# Surrogate-model predictions

We ran ML-r2SCAN meta-GGA on Al2O3 with a Mg3Be metal gate (remark: a learned potential made the glass) and found that its unrelaxed W_sep is 1.71 J/m2.
We ran ML-r2SCAN+rVV10 on amorphous Si0.75Sr0.25O0.346N0.936 (remark: a learned potential made the glass) and found that its formation energy is -1.69 eV atom⁻¹.
When Ga4HfMo2Nb5Ta2 in Ama2 is calculated with ML-r2SCAN meta-GGA, the Drude plasma energy ħΩ_p is 2.75 eV.
When Cu6ScZr in Pmm2 is calculated with ML-r2SCAN meta-GGA (remark: without LO-TO splitting), the highest phonon wavenumber at q = 0 (without LO–TO splitting) is 262 cm-1.
When Sn on In's site in InGaAs2 in P-4m2 is calculated with ML-r2SCAN+rVV10 with HSE06 band edges (remark: further charges may be stable), the (+1/0) level relative to the valence band maximum is 0.69 eV.
We ran ML-HSE06 hybrid DFT on LaO4Ta (010) in C2/c (from the bulk band edges) and found that its ionization potential is 7.95 eV.
We ran ML-r2SCAN+rVV10 on Cl8HgSbTl3 in C2 and found that its hole effective mass mh* is 1.40 mₑ.
We ran ML-r2SCAN meta-GGA on MnAg4Au5 in P4/mmm and found that its predicted E_gap is 0.00 eV.
We ran ML-r2SCAN+U on Cd2CoO4 in P4_122 and found that its formation energy per atom is -1.14 eV atom⁻¹.
When CaGa2Se2Te2 (011) in Cccm is calculated with ML-r2SCAN meta-GGA, the Ead of S using r²SCAN is -0.14 eV.
When FeO5Se2 in C2/c is calculated with ML-HSE06, on the structure from r2SCAN, the high-frequency dielectric constant is 3.65.
When Ti (0001) in P6_3/mmc is calculated with an ML model of the study of adsorption in HSE06+D4 (starting from r2SCAN's structures), the HSE06-D4 adsorption energy of OH is -2.85 eV.
When CdSb2Y3 (10-12) in P-3m1 is calculated with an ML model of the study of adsorption in HSE06+D4 (starting from r2SCAN's structures), the adsorption energy of chlorine from HSE06 with the D4 dispersion correction is -2.66 eV.
We ran ML-r2SCAN+rVV10 with HSE06 band edges on a fcc Ac(111) contact on orthorhombic antiperovskite Sr3SiO(100) (remark: this method failed a lab check) and found that its n-type Schottky barrier height is 0.48 eV.
When a neutral Sb vacancy defect (VSb) in CoSb3 in Pnnm (Sb-rich) is calculated with ML-r2SCAN+rVV10, the formation energy E_f is 2.28 eV.
When GaN3Zn3 in Cmc2_1 is calculated with ML-r2SCAN meta-GGA, the formation energy per atom is -0.17 eV atom⁻¹.
We ran ML-HSE06 hybrid DFT on BaSeS3 in P63 and found that its high-frequency dielectric constant is 5.25.
We ran ML-r2SCAN with HSE06 band edges on the interface between NbS and 3C-SiC(100) (remark: this method failed a lab check) and found that its n-type Schottky barrier height is 0.10 eV.
We ran ML-r2SCAN meta-GGA on Au2Gd (010) in Imma and found that its work function Φ is 3.96 eV.
When a monoclinic XeF4(10-2)/tetragonal GeO2(100) heterostructure is calculated with ML-r2SCAN+rVV10 with HSE06 band edges, the valence band offset ΔEv (positive if lower in the substrate) is -0.58 eV.
We ran ML-r2SCAN+rVV10 on I4NaY in Pnna and found that its bulk modulus B0 is 15.0 GPa.
We ran ML-r2SCAN with HSE06 band edges on an Al substitutional on Nb (AlNb) in wolframite-type InNbO4 (remark: further charges may be stable) and found that its (+1/0) level relative to the valence band maximum is 1.25 eV.
When a neutral Ir vacancy defect (VIr) in Ir3MgN2 in P6_422 (Ir-rich) is calculated with ML-r2SCAN meta-GGA, the formation energy E_f is 0.47 eV.
When a neutral Pt vacancy in Y3Pt3Ga8 in C2/m (Pt-rich) is calculated with ML-r2SCAN meta-GGA, the formation energy E_f is 2.41 eV.
We ran ML-r2SCAN meta-GGA on Al2Bi5CoIr2 (101) in I4/mmm and found that its work function Φ is 4.16 eV.
We ran ML-r2SCAN with HSE06 band edges on a Ni substitutional on Zn (NiZn) in NaPZn in P4/nmm (remark: further charges may be stable) and found that its (+1/0) level relative to the valence band maximum is 0.13 eV.
We ran ML-r2SCAN+rVV10 on Br3LaLi3N (001) in P-1 (from the bulk band edges) and found that its ionization potential is 5.61 eV.
We ran an ML model of the study of adsorption in HSE06 (starting from r2SCAN's structures) on the (101) surface of BiCu3Se4 in I-42m and found that its H adsorption energy (HSE06) is -0.28 eV.
We ran ML-r2SCAN meta-GGA on CuI4Mn3 in P-43m and found that its high-frequency dielectric constant ε∞ (r2SCAN) is 4.67.
We ran ML-r2SCAN+rVV10 with HSE06 band edges on P21/m HfSe3(001) on Cmcm InI(010), fit 2 and found that its valence band offset ΔEv (positive if lower in the substrate) is -0.78 eV.
We ran ML-r2SCAN meta-GGA on AsSc4Te3 in Cmmm and found that its Drude plasma energy ħΩ_p is 3.01 eV.
We ran ML-r2SCAN+U+rVV10 on the (13-1) surface of Cu5NbO6 in C2/m and found that its surface energy per unit area is 0.87 J/m2.